Surrogate-model predictions

## 3C-SiC, O at a site normally held by C immediately neighbouring one Ni atom in place of a host C atom
estimated HSE06 results
remark: shallow levels aren't counted
thermodynamic charge transition level (+2/+1) from the valence band: 0.75 eV

## alpha-Al2O3 (R-3c), missing aluminum atom paired with an extra, interstitial oxygen atom
ML-estimated HSE06 results
complex binding energy with E_F at the conduction band's bottom: -1.02 eV

## monoclinic HfO2, Be at an interstitial site paired with interstitial Be at nearest-neighbour distance
estimated HSE06 results
complex binding energy, Be_i(-1) + Be_i(-1) → Be_i–Be_i(-2): 0.92 eV